Ba₃Mg₃SnP₂O₁₃ (space group P-3) by ML-DFT-r2SCAN -> cohesive energy 5.50 eV/atom
Ca3Ti4Nb2Si6 (space group Cmmm) by ML-DFT-r2SCAN -> cohesive energy 5.02 eV/atom